Surrogate-model predictions

According to ML-estimated HSE06, Ag at a site normally held by Si next to the Fe interstitial in Si-I has a complex binding energy, Ag_Si(0) + Fe_i(0) → Ag_Si–Fe_i(0) of 1.07 eV.

According to ML-estimated HSE06, substitutional P on the In site adjacent to C at a site normally held by O in bixbyite In2O3 in Ia-3 has a binding energy (positive if they attract) (C_O(+6) + P_In(+2) → C_O–P_In(+8)) of -1.54 eV.

According to ML-HSE06, a vacancy left by a missing In atom next to a single Nb atom replacing In in zinc-blende InP has a binding energy, neutral complex from neutral partners of 2.02 eV.

At the surrogate HSE06 level, the N monovacancy as a nearest neighbour of the Mn_Al substitutional defect in wurtzite AlN in P63mc shows a binding energy, neutral complex from neutral partners of 3.46 eV.